Ta4GaC3 (P63/mmc) by ML-DFT (PBEsol) => bulk modulus 263 GPa
NaSbO3/SrZr0.25Ti0.75O3 on SrTiO3(001) by an ML model of a dielectric-dependent hybrid+SOC (remark: this method failed a lab check) => hole barrier from the first layer into the second -0.86 eV